Machine-learning estimates, not calculations

Formula & Method & Remark & Work of separation [J/m²] \\
\hline
TaTe₂(201̄) (C2/m)/PdF₄(010) (Fdd2) interface & estimated r²SCAN+rVV10 & this method failed a lab check: work of separation & 1.1 \\
RuB₂(001) (Pmmn)/4H SiC(112̄0) interface & estimated r²SCAN+rVV10 & this method failed a lab check: work of separation & 3 \\
Cu₃Au(100) (Pm3̄m)/CuSbS₂(001) (Pnma) interface & estimated r²SCAN+rVV10 & this method failed a lab check: work of separation & 1.5 \\
Cu₃Au(100) (Pm3̄m)/NdOBr(001) (P4/nmm) interface & estimated r²SCAN+rVV10 & this method failed a lab check: work of separation & 0.4 \\